Estimated by a model fitted to DFT

According to ML-DFT-r2SCAN, indium hopping between interstitial positions in zinc-blende cadmium telluride (q=+1) has a migration barrier of 0.83 eV.

According to ML-predicted DFT-HSE06, Ti on Hf's site next to interstitial Mn in monoclinic HfO2 (space group P21/c) has a pairing energy (Ti_Hf^{0} + Mn_i^{0} ⇌ (Ti_Hf-Mn_i)^{0}, > 0 is attractive) of 0.69 eV.